ML estimates:

[ML-r2SCAN+rVV10, averaged at 300 K] HfV8O18F8 in Pcca, orthorhombic: avg. mh* = 4.9 m0
[ML-DFT-r2SCAN] Na4TiIrO6 in C2: effective mass of holes = 5.4 m0
[ML-DFT-r2SCAN] GeO(SO4) in Pnma, orthorhombic: effective mass of holes = 3.17 m0
[ML-r2SCAN+rVV10] HfSn5Te4Se3 in P21, monoclinic: effective mass of holes = 0.40 m0
[ML-r2SCAN+rVV10] La2Nb3GeBO11 in I41md, tetragonal: effective mass of holes = 3.08 m0
[ML-DFT-r2SCAN] PbSiTeO6 in P312, trigonal: effective mass of holes = 0.68 m0
[ML-DFT-r2SCAN] Cd4SeS3 in P-43m: effective mass of holes = 0.89 m0
[ML-r2SCAN+rVV10] C20H18OV in P21, monoclinic: effective mass of holes = 21.3 m0
[ML-DFT-r2SCAN] Cs6WAs4 in P1, triclinic: effective mass of holes = 3.12 m0
[ML-r2SCAN+U] Mg11V5O16 in Pm, monoclinic: effective mass of holes = 10.8 m0
[ML-DFT-r2SCAN] La5Si5H2N10F3 in P2: effective mass of holes = 2.05 m0
[ML-r2SCAN+rVV10] Ca4Bi6O13 in Amm2, orthorhombic: effective mass of holes = 1.73 m0